Estimates from a network trained on simulations for possibly hypothetical materials (not first-principles results).

ML-r2SCAN meta-GGA run on V4In4Co in #1 finished: predicted band gap = 0.00 eV
ML-r2SCAN+U run on CuMn(CO3)2 in #2 finished: predicted band gap = 1.09 eV
ML-r2SCAN meta-GGA run on Ta3Ti2Be4Si3C2 in #1 finished: predicted band gap = 0.00 eV
ML-r2SCAN+rVV10 run on SrZnS2 in #186 finished: predicted band gap = 2.15 eV
ML-r2SCAN meta-GGA run on BeZnSnGeP4 in #139 finished: predicted band gap = 0.39 eV
ML-r2SCAN meta-GGA run on Ta4MnHf3 in #47 finished: predicted band gap = 0.00 eV
ML-r2SCAN meta-GGA run on Ho2Al3Ge in #191 (remark: 4f levels left out) finished: predicted band gap = 0.00 eV
ML-r2SCAN meta-GGA run on Sr2Cd7 in #164 finished: predicted band gap = 0.00 eV
ML-r2SCAN+rVV10 run on Ca3CdSe4 in #139 finished: predicted band gap = 1.33 eV
ML-r2SCAN meta-GGA run on Pd5Ni2Cu in #59 finished: predicted band gap = 0.00 eV
ML-r2SCAN meta-GGA run on InFe4Ag2Au3 in #156 finished: predicted band gap = 0.00 eV
ML-r2SCANh run on KRb2Sr3SbBr12 in C2/c finished: predicted band gap = 4.24 eV